According to ML-DFT (r2SCAN), the interface between crystalline MoTi and hafnium silicate, with 4.5 interfacial O atoms per nm² (remark: a learned potential made the glass) has a work of separation with slabs frozen at the interface geometry of 2.1 J m⁻². According to ML-DFT (r2SCAN), crystalline Ta3HfC4 on amorphous HfO2 (remark: a learned potential made the glass) has a work of separation with slabs frozen at the interface geometry of 2.0 J m⁻². According to ML-DFT (r2SCAN), the interface between crystalline chromium and hafnium silicate (remark: a learned potential made the glass) has a work of separation with slabs frozen at the interface geometry of 2.2 J m⁻². According to ML-DFT (r2SCAN), the interface between crystalline Mo₃NbC₄ and hafnium oxide (remark: a learned potential made the glass) has a work of separation with slabs frozen at the interface geometry of 1.3 J m⁻².